Surrogate-model predictions

ML-estimated hybrid DFT (HSE06) run on 4H-SiC, platinum incorporated on the silicon sublattice paired with indium incorporated on the silicon sublattice finished: E_bind (neutral defects, energy cost of separating the pair) = 0.58 eV
ML-predicted hybrid DFT (HSE06) run on monoclinic HfO2 [P21/c], Si on Hf's site next to interstitial Co finished: E_bind (Fermi level at the host's own trapped hole's level, energy cost of separating the pair) = 0.76 eV